hexagonal Y4Hf4Ti2InTe11 [P-6, #174]; ML-DFT-r2SCAN; elastic constant (C13) 37 GPa
SnNb2F14 [C2]; ML-r²SCAN+rVV10; cohesive energy 4.9 eV/atom
Cs3ZnH6 [Fm-3m]; ML-DFT-r2SCAN; hole density of states mass 2.1 m_e
orthorhombic C13H8BrNO3 [I212121, #24]; ML-r²SCAN + SOC; valence spin splitting coefficient α 0.074 eV Å